Values estimated by a neural network for known or invented materials.

[ML-r2SCAN] Ti3Sr gate electrode on a-HfO2, interfacial oxygen 2 nm⁻² (remark: a learned potential made the glass): work of adhesion W_ad for rigid separation = 3.23 J m⁻²
[ML-r2SCAN] crystalline Mo3Ru gate electrode on a-HfO2, interfacial oxygen 7 nm⁻² (remark: a learned potential made the glass): work of adhesion W_ad for rigid separation = 2.63 J m⁻²
[ML-r2SCAN] Mo3Pt on amorphous SiO2 (remark: a learned potential made the glass): work of adhesion W_ad for rigid separation = 1.34 J m⁻²
[ML-r2SCAN] crystalline Al3Re on amorphous Al2O3 with 4.5 O/nm² between them (remark: a learned potential made the glass): work of adhesion W_ad for rigid separation = 2.47 J m⁻²
[ML-r2SCAN] crystalline Lu3Mo on amorphous HfO2 with 2 O/nm² between them (remark: a learned potential made the glass): work of adhesion W_ad for rigid separation = 4.25 J m⁻²
[ML-r2SCAN] crystalline Tc3Pt gate electrode on a-HfSiO4 (remark: a learned potential made the glass): work of adhesion W_ad for rigid separation = 1.28 J m⁻²
[ML-r2SCAN] crystalline CuPt gate electrode on a-ZrO2 (remark: a learned potential made the glass): work of adhesion W_ad for rigid separation = 1.23 J m⁻²
[ML-r2SCAN] Bi3Hf gate electrode on a-ZrO2 (remark: a learned potential made the glass): work of adhesion W_ad for rigid separation = 1.17 J m⁻²
[ML-r2SCAN] Nb3Ru on amorphous ZrO2 (remark: a learned potential made the glass): work of adhesion W_ad for rigid separation = 3.29 J m⁻²
[ML-r2SCAN] crystalline TaPdN2 on amorphous ZrO2 (remark: a learned potential made the glass): work of adhesion W_ad for rigid separation = 2.12 J m⁻²
[ML-r2SCAN] VSi gate electrode on a-ZrO2 (remark: a learned potential made the glass): work of adhesion W_ad for rigid separation = 1.78 J m⁻²
[ML-r2SCAN] V3Pd gate electrode on a-Al2O3 (remark: a learned potential made the glass): work of adhesion W_ad for rigid separation = 2.11 J m⁻²
[ML-r2SCAN] AgRu gate electrode on a-ZrO2 (remark: a learned potential made the glass): work of adhesion W_ad for rigid separation = 0.60 J m⁻²
[ML-r2SCAN] AgSi gate electrode on a-Al2O3, interfacial oxygen 7 nm⁻² (remark: a learned potential made the glass): work of adhesion W_ad for rigid separation = 2.76 J m⁻²
[ML-r2SCAN] crystalline Os3W gate electrode on a-SiO2 (remark: a learned potential made the glass): work of adhesion W_ad for rigid separation = 1.03 J m⁻²
[ML-r2SCAN] crystalline Ir3Tc on amorphous ZrO2 (remark: a learned potential made the glass): work of adhesion W_ad for rigid separation = 1.87 J m⁻²
[ML-r2SCAN] Ni3Fe on amorphous ZrO2 (remark: a learned potential made the glass): work of adhesion W_ad for rigid separation = 1.93 J m⁻²
[ML-r2SCAN] CrTc gate electrode on a-ZrO2 (remark: a learned potential made the glass): work of adhesion W_ad for rigid separation = 3.02 J m⁻²
[ML-r2SCAN] RuFe on amorphous SiO2 (remark: a learned potential made the glass): work of adhesion W_ad for rigid separation = 0.97 J m⁻²
[ML-r2SCAN] Ti3Ta on amorphous ZrO2 with 4.5 O/nm² between them (remark: a learned potential made the glass): work of adhesion W_ad for rigid separation = 4.08 J m⁻²
[ML-r2SCAN] crystalline V3Zr on amorphous HfSiO4 (remark: a learned potential made the glass): work of adhesion W_ad for rigid separation = 3.01 J m⁻²
[ML-r2SCAN] crystalline AgNi gate electrode on a-HfO2 (remark: a learned potential made the glass): work of adhesion W_ad for rigid separation = 0.99 J m⁻²
[ML-r2SCAN] Ir3V on amorphous HfSiO4 (remark: a learned potential made the glass): work of adhesion W_ad for rigid separation = 1.27 J m⁻²
[ML-r2SCAN] Fe3Cr on amorphous Al2O3 (remark: a learned potential made the glass): work of adhesion W_ad for rigid separation = 2.13 J m⁻²
[ML-r2SCAN] TiSi gate electrode on a-HfO2 (remark: a learned potential made the glass): work of adhesion W_ad for rigid separation = 2.34 J m⁻²
[ML-r2SCAN] CdOs gate electrode on a-HfO2 (remark: a learned potential made the glass): work of adhesion W_ad for rigid separation = 0.68 J m⁻²
[ML-r2SCAN] crystalline Pt3Ir on amorphous HfSiO4 with 7 O/nm² between them (remark: a learned potential made the glass): work of adhesion W_ad for rigid separation = 0.95 J m⁻²
[ML-r2SCAN] crystalline Mo3Pd gate electrode on a-HfO2, interfacial oxygen 4.5 nm⁻² (remark: a learned potential made the glass): work of adhesion W_ad for rigid separation = 2.75 J m⁻²
[ML-r2SCAN] Mn3Sr gate electrode on a-SiO2 (remark: a learned potential made the glass): work of adhesion W_ad for rigid separation = 2.09 J m⁻²
[ML-r2SCAN] Ta3V gate electrode on a-ZrO2, interfacial oxygen 4.5 nm⁻² (remark: a learned potential made the glass): work of adhesion W_ad for rigid separation = 3.42 J m⁻²
[ML-r2SCAN] Sb3Mo gate electrode on a-HfO2 (remark: a learned potential made the glass): work of adhesion W_ad for rigid separation = 0.29 J m⁻²
[ML-r2SCAN] BeNb gate electrode on a-ZrO2 (remark: a learned potential made the glass): work of adhesion W_ad for rigid separation = 3.36 J m⁻²